About these data: all values are estimated by a machine-learned model of the named method and are neither calculated nor measured. Some random noise has been added.

For substitutional Ge on the Si site placed at the ScGe (CrB type)-on-Si(001) interface (remark: an idealized interface), the segregation energy at the surrogate r2SCAN level of theory is 0.0 eV.
What does surrogate r2SCAN give for the relaxed work of separation (cost per unit area of detaching the film, with the impurity on the more favourable face) of an interface holding F impurities at 8.2e14 cm⁻² between Pb(111) and ruthenium diboride-type RuB2(110) (remark: not checked against measurements)? 0.19 J/m2.
For the segregation energy of B at a site normally held by Si at the buried interface of amorphous Ga0.9Al0.1O1.5-covered Si(001) (remark: an idealized interface; a learned potential made the glass), surrogate r2SCAN yields -0.31 eV.
For reference, the surrogate HSE06 pair binding energy (energy of the isolated neutral defects minus that of the neutral pair) for a defect pair in zircon, ZrSiO4 with the Te_O substitutional defect next to an extra H atom between lattice sites is about -0.3 eV.
Here the defect-pair binding energy for interstitial Cr in the first coordination shell of substitutional Se on the P site in zinc-blende InP (remark: all defects neutral) is given by surrogate HSE06 as -0.09 eV.
The short answer is that the surrogate HSE06 pair binding energy for a pair of adjacent defects in SiGe comprising a single Sb atom replacing Ge and substitutional La on the Si site (remark: all defects neutral) is about 2.07 eV.
In this work, the film-substrate work of separation (including relaxation, with the impurity remaining on the surface where it is more stable) for the Zr(0001)/rhombohedral trifluoride-type AlF3(11-20) interface after the addition of 5.8e14 Mn atoms per square centimetre (remark: this method failed a lab check: a work of adhesion's change between two substrates) at the surrogate r2SCAN+rVV10 level is 0.9 J/m².
[surrogate r2SCAN] The minimum segregation energy (interface minus semiconductor interior, at the most favourable site) for substitutional N at the Ge(111) face beneath a layer of Y (remark: an idealized interface) is about -4.1 eV.
Within surrogate r2SCAN, the minimum segregation energy (interface minus semiconductor interior, at the most favourable site) for one Fe atom in an interstitial position at the interface that Si(111) forms with HfGe (FeB type) (remark: an idealized interface) comes to -2.6 eV.
Next is Sn on a host lattice site sitting between the Sc3Si5 film and the SiGe(001) surface (remark: an idealized interface), where surrogate r2SCAN puts the energy of segregation (dopant at the optimal interface site minus dopant in the semiconductor) at -0.3 eV.
We report the surrogate HSE06 capture energy (drop in energy on adding one neutral interstitial to the neutral cluster) for the Ta_i defect trapped by the vacancy-dopant cluster Be3V in Ge (Fd-3m) as 2.5 eV.
We report the surrogate HSE06 pair binding energy for a complex of the Fe_W substitutional defect and H substituting for S at nearest-neighbour separation in bulk 2H-WS2 (remark: all defects neutral) as 1.8 eV.
